Output of a DFT surrogate for real and hypothetical materials (not calculations).

monoclinic BaSrGa2Se5 [C2/c] was studied in ML-DD-r2SCANH, where its estimated band gap equals 3.14 eV.